Estimates, from a fitted model

For each compound: ML-estimated E_g [electron-volts]; ML-estimated energy of formation [eV atom⁻¹]; ML-estimated characteristic Debye temperature [K]
Ca3 Nb2 O9 Sr1: 4.06, -3.23, 490
Ag1 As1 Rb2 S4: 2.16, -0.73, 180
CdSe0.99Te0.01 (F-43m, no. 216): 1.69, -0.71, 180
Dy2 O6 Sc1 V1: 1.98, -3.60, 460
Cl2 Lu2 Si1: 0.72, -1.75, 220
I1 Rh1 S1: 1.13, -0.43, 200
Cu1 Eu2 Nb1 Se4: 1.30, -1.43, 210
Cl1 Li3 O4 Se1: 5.72, -1.76, 380
Al1 Cs1 Se2: 3.70, -1.40, 140
Te2S6Sn: 1.60, -0.16, 200
F1 N1 Zn2: 3.28, -1.15, 370
S2 Sr2 Te2 Ti1: 0.49, -1.75, 220
Bi1 Rb1 S1 Se1: 1.11, -0.80, 190
CaNiSO: 1.25, -1.78, 340
Cs3Sb0.36Bi1.64Cl9: 2.96, -1.61, 140
Ca3P2S8 (R-3c): 3.33, -1.39, 310